Learned estimates of DFT results (not first-principles results)

When a TaIr3/aluminum arsenide (001) Schottky contact is calculated with ML-r²SCAN with HSE06 band edges (remark: this method failed a lab check), the electron barrier is 0.87 eV.
When Ca6Pd2Zn in P-31m is calculated with ML-r2SCAN meta-GGA, the plasma frequency is 2.95 eV.